Approximate values from a learned model

We ran ML-r2SCAN on amorphous La55Si45 oxynitride with 22% N (remark: a learned potential made the glass) and found that its energy of formation per atom is -3.0 eV atom⁻¹.

We ran an ML model of a learned potential on amorphous 67.5SiO2-32.5Y2O3 (mol%) and found that its density is 3.8 g/cm^3.